Wherever a method is named below, the value is a machine-learned estimate of what it would give, not a calculation or measurement. Some random noise has been added.

At the ML-estimated r²SCAN level, the segregation energy (best interface site versus semiconductor bulk, negative values favour pile-up) for the S_i defect at an interface site in the dinickel germanide/silicon(110) stack (remark: an idealized interface) is -2.0 eV.
The dopant segregation energy that ML-estimated r²SCAN assigns to a substitutional bismuth atom at the plane of contact between ditantalum boride (relaxed from COD 1511330) and silicon(111) (remark: an idealized interface) is about -0.6 eV.
With ML-estimated r²SCAN, the segregation energy (dopant energy at the best interface site minus that inside the semiconductor) for the Ni_i defect at the platinum/germanium(111) interface (remark: an idealized interface) is about -1.62 eV.
With the ML-estimated r²SCAN functional, the segregation energy per atom (most stable interface position minus a position inside the semiconductor) for ruthenium at an interstitial site at the interface between Pd2Ga and silicon(110) (remark: an idealized interface) works out to -2.1 eV.
Within the ML-estimated r²SCAN approximation, the bulk-to-interface segregation energy for an interstitial boron atom at the buried interface of Hf2Au (relaxed from COD 1510176)-covered germanium(110) (remark: an idealized interface) takes the value -3.63 eV.
If ML-estimated r²SCAN is used for the nickel interstitial in the interfacial region of bismuth (arsenic type)/SiGe(001) (remark: an idealized interface), the resulting segregation energy (negative when the best interface site is more stable than a site inside the semiconductor) is -0.63 eV.
In the ML-estimated r²SCAN description of substitutional tellurium on the Si site at the interface of trivanadium silicide (A15) on SiGe(001) (remark: an idealized interface), the segregation energy (final minus initial energy as the dopant leaves the semiconductor interior for the best interface site) is -1.75 eV.
For an interstitial fluorine atom in the interfacial region of niobium/germanium(001) (remark: an idealized interface), we find the ML-estimated r²SCAN minimum segregation energy (interface minus semiconductor interior, at the most favourable site) to be -1.5 eV.
Within the ML-estimated r²SCAN approximation, the interface segregation energy (referenced to the dopant inside the semiconductor, negative if the best interface site attracts it) for zinc occupying one Ge site sitting between the hafnium nitride film and the germanium(110) surface (remark: an idealized interface) takes the value 0.0 eV.
With ML-estimated r²SCAN, the segregation energy (energy change on moving the dopant from inside the semiconductor to its most stable interface site) for the zirconium/silicon(111) heterointerface hosting a single cobalt interstitial (remark: an idealized interface) is about -2.4 eV.
